## NbTi₂Y₂AgO₁₀ [P4mm, no. 99]
ML-r2SCAN shifted to the HSE06 gap results
direct absorption edge (α = 10 μm⁻¹): 4.72 eV

## InYCF₂ [P3m1, no. 156], T = 300 K
ML-r2SCAN results
cutoff frequency for 90% of the phonon heat transport: 218 cm^-1

## Bi₃Sn₄SrBa₃Sb [P4̄m2, no. 115]
ML-r2SCAN results
cohesive energy of the solid: 3.20 eV per atom

## Y8AlZn2Ag4Sn [Cmcm]
ML-r2SCAN results
C13: 50 GPa

## Be₂SiC₂ [Ibca, no. 73], T = 300 K
ML-r2SCAN results
cutoff frequency for 50% of the phonon heat transport: 172 cm^-1

## face-centered cubic Au(100)/monoclinic La₂SiO₅(100)
ML-r2SCAN+rVV10 results
smallest cross-interface atomic separation: 2.39 Å

## Ga₄Pt₃NbSr₂ [P4̄m2, no. 115]
ML-r2SCAN results
Debye velocity: 2.03 km/s

## BSb₃N₆ [P2₁/c, no. 14]
ML-r2SCAN+SOC results
valence-band spin splitting: 0.00 meV

## SnPd₃Mg₂ [P3̄m1, no. 164]
ML-r2SCAN results
interband ε2 at 5 eV: 5.63

## Ho₃AcS₆ [P2₁/m, no. 11]
ML-r2SCAN results
phonon contribution to the Helmholtz free energy (T = 1000 K): -386 meV per atom

## FeH₂S₂O₈ [Pnma, no. 62]
ML-r2SCAN results
highest polar LO phonon frequency: 3311 cm^-1

## InAlAs (In fraction 0.4375)–InGaP (In fraction 0.1875) heterointerface on a (001) InP substrate
ML-HSE06+SOC results
estimated energy gap of the second layer: 1.05 eV

## IrCoTi₄ [Cmmm, no. 65]
ML-r2SCAN results
resistivity × MFP, worst axis: 21.8 ×10⁻¹⁶ Ω m²

## Mg7H8C5 [P212121]
ML-r2SCAN+rVV10 shifted to the HSE06 gap results
direct absorption edge (α = 10 μm⁻¹): 3.83 eV

## WCrLaO₆ [P3̄1c, no. 163]
ML-r2SCAN+U shifted to the HSE06 gap results
refractive index perpendicular to the c axis at 589 nm: 2.22

## GeBaS₃ [P3̄1m, no. 162], T = 300 K
ML-r2SCAN+rVV10 results
Wigner coherence term as a percentage of total κL: 24.3

## Mg₂LiAs₃O₁₀ [P2₁/m, no. 11], T = 300 K
ML-r2SCAN+U results
percentage of the inverse lifetime of heat-carrying phonons due to four-phonon collisions: 13.2

## C₇H₅ClN₂O [P2₁/c, no. 14]
ML-r2SCAN+SOC results
valence-band spin splitting: 0.00 meV

## Ru₂Th₂GeN [Immm, no. 71]
ML-r2SCAN results
ratio of bulk modulus to shear modulus: 3.72

## Zr₂Ge₃Re [R3̄m, no. 166]
ML-r2SCAN results
paramagnetic Curie temperature θp: 53 K

## CuCo₅Ti₆ [Im3̄m, no. 229]
ML-r2SCAN results
solar absorptance of an opaque sample: 47.3 %

## Ba4BiSbN [Cmcm]
ML-r2SCAN+rVV10 results
electrical resistivity times electron MFP: 47.4 ×10⁻¹⁶ Ω m²

## Y₄Zn₇Si₈Ni [C2/m, no. 12]
ML-r2SCAN results
interband ε2 at 5 eV: 9.3

## CsCoTiS4 [Imma]
ML-r2SCAN+SOC results
valence-band spin splitting: 0.00 meV